Estimated by a model fitted to DFT

* zincblende GaAs (F-43m), Cr_i-Cu_i complex: surrogate HSE06 binding energy of the complex for (Cr_i–Cu_i) (q = +1) formed from Cr_i (q = 0) + Cu_i (q = +1) (isolated defects minus complex) 0.46 eV
* β-Si3N4, P_N-Zr_Si complex: ML-estimated HSE06 binding energy of the complex for neutral pair from neutral constituents (isolated defects minus complex) -0.17 eV
* monoclinic Ga2O3, Ca_Ga-Mg_Ga complex: surrogate HSE06 (remark: shallow levels aren't counted) (1+/0) thermodynamic transition level above the valence band edge 0.62 eV
* C (Fd-3m), Sn on C's site next to interstitial Be: ML-predicted HSE06 binding energy of the complex for (Sn_C–Be_i) (q = +1) formed from Sn_C (q = 0) + Be_i (q = +1) (isolated defects minus complex) 0.14 eV